Surrogate-model predictions

Formula  Space group  System  Functional  Result
quartz (silicon dioxide)  #154  complex of a substitutional Al impurity at the Si site and a substitutional Ca impurity at the Si site (AlSi–CaSi)  ML-estimated HSE06  binding energy of the complex (positive means attraction) for Al_Si^0 + Ca_Si^0 → (Al_Si–Ca_Si)^0 1.92 eV
magnesia  -  complex of a substitutional Hf impurity at the Mg site and the Na interstitial (Hf_Mg–Na_i)  surrogate HSE06  binding energy of the complex (positive means attraction) for Hf_Mg^0 + Na_i^+ + e⁻ → (Hf_Mg–Na_i)^0 0.52 eV
hafnium zirconate  #7  complex of a substitutional W impurity at the Hf site and an O vacancy (WHf–VO), ordered alloy structure  surrogate HSE06  binding energy of the complex (positive means attraction) for W_Hf^2- + V_O^0 → (W_Hf–V_O)^2- 1.44 eV
bixbyite indium sesquioxide  -  complex of a substitutional Zn impurity at the In site and an O vacancy (ZnIn–VO)  ML-HSE06  binding energy of the complex (positive means attraction) for Zn_In^0 + V_O^2+ → (Zn_In–V_O)^2+ 0.85 eV
gallium(III) nitride  -  complex of a substitutional Al impurity at the Ga site and a substitutional I impurity at the N site (AlGa–IN)  ML-estimated HSE06  binding energy of the complex (positive means attraction) for Al_Ga^0 + I_N^0 → (Al_Ga–I_N)^0 0.24 eV
rutile (titania)  -  complex of a substitutional Zn impurity at the Ti site and an O vacancy (ZnTi–VO)  ML-estimated HSE06  binding energy of the complex (positive means attraction) for Zn_Ti^2- + V_O^2+ → (Zn_Ti–V_O)^0 0.53 eV
alpha-aluminium oxide  #167  complex of a substitutional Ga impurity at the Al site and a substitutional S impurity at the O site (GaAl–SO)  estimated HSE06  binding energy of the complex (positive means attraction) for Ga_Al^0 + S_O^0 → (Ga_Al–S_O)^0 0.31 eV
zinc-blende boron nitride  -  complex of a substitutional Ga impurity at the N site and a substitutional O impurity at the N site (GaN–ON)  ML-HSE06  binding energy of the complex (positive means attraction) for E_F at the VBM -1.15 eV
4H-carborundum  -  complex of a substitutional In impurity at the C site and the Li interstitial (In_C–Li_i)  ML-predicted HSE06  binding energy of the complex (positive means attraction) for In_C^- + Li_i^+ → (In_C–Li_i)^0 1.11 eV
gallium(III) arsenide  -  complex of an As-on-Ga antisite defect and the Li interstitial (As_Ga–Li_i)  estimated HSE06  binding energy of the complex (positive means attraction) for As_Ga^0 + Li_i^+ → (As_Ga–Li_i)^+ 0.32 eV
monoclinic HfO2  P21/c  Mo on Hf's site next to W on Hf's site  ML-predicted HSE06  binding energy of the complex (positive means attraction) for E_F at midgap -0.01 eV
hexagonal lanthanum(III) oxide  #164  complex of a substitutional Y impurity at the La site and a substitutional Zn impurity at the La site (YLa–ZnLa)  surrogate HSE06  binding energy of the complex (positive means attraction) for Y_La^0 + Zn_La^3- → (Y_La–Zn_La)^3- 0.19 eV
monoclinic gallia  -  complex of a substitutional Ti impurity at the Ga site and the Li interstitial (Ti_Ga–Li_i)  ML-predicted HSE06  binding energy of the complex (positive means attraction) for Ti_Ga^0 + Li_i^+ → (Ti_Ga–Li_i)^+ 0.03 eV
aluminium nitride  -  complex of a substitutional Na impurity at the Al site and the O interstitial (Na_Al–O_i)  ML-predicted HSE06  binding energy of the complex (positive means attraction) for neutral pair from neutral constituents 1.43 eV
rhombohedral lanthanum aluminum oxide  -  complex of a substitutional I impurity at the O site and a La vacancy (IO–VLa)  ML-HSE06  binding energy of the complex (positive means attraction) for I_O^+ + V_La^3- → (I_O–V_La)^2- 1.77 eV
2H-tungsten disulphide  -  complex of a substitutional Re impurity at the W site and the F interstitial (Re_W–F_i)  ML-estimated HSE06  binding energy of the complex (positive means attraction) for Re_W^0 + F_i^- → (Re_W–F_i)^- -0.01 eV
indium gallium zinc oxide  #10  complex of a substitutional Li impurity at the Zn site and a substitutional Se impurity at the O site (LiZn–SeO), ordered alloy structure  estimated HSE06  binding energy of the complex (positive means attraction) for Li_Zn^- + Se_O^0 → (Li_Zn–Se_O)^- 0.14 eV
germanium  -  complex of a substitutional C impurity and the Na interstitial (C_Ge–Na_i)  ML-HSE06  binding energy of the complex (positive means attraction) for C_Ge^0 + Na_i^+ → (C_Ge–Na_i)^+ -0.13 eV
disilicon dinitride oxide  #36  complex of a substitutional B impurity at the Si site and the Cu interstitial (B_Si–Cu_i)  estimated HSE06  binding energy of the complex (positive means attraction) for B_Si^- + Cu_i^- → (B_Si–Cu_i)^2- -0.24 eV
CaF2  Fm-3m  As on F's site next to Zr on Ca's site  ML-estimated HSE06  binding energy of the complex (positive means attraction) for As_F^2- + Zr_Ca^0 → (As_F–Zr_Ca)^2- 1.39 eV
hafnon (hafnium orthosilicate)  -  complex of a substitutional Mg impurity at the Si site and a substitutional Mg impurity at the Si site (MgSi–MgSi)  ML-estimated HSE06  binding energy of the complex (positive means attraction) for Mg_Si^2- + Mg_Si^- → (Mg_Si–Mg_Si)^3- -0.13 eV
cubic cerium(IV) oxide  -  complex of a substitutional In impurity at the Ce site and an O self-interstitial (In_Ce–O_i)  ML-estimated HSE06  binding energy of the complex (positive means attraction) for In_Ce^- + O_i^2+ → (In_Ce–O_i)^+ 0.85 eV
elemental silicon  -  complex of the Cl interstitial and the O interstitial (Cl_i–O_i)  estimated HSE06  binding energy of the complex (positive means attraction) for Cl_i^+ + O_i^0 → (Cl_i–O_i)^+ 0.72 eV
cuprite dicopper oxide  -  complex of an O vacancy and the N interstitial (V_O–N_i)  estimated HSE06  binding energy of the complex (positive means attraction) for E_F at the CBM 0.96 eV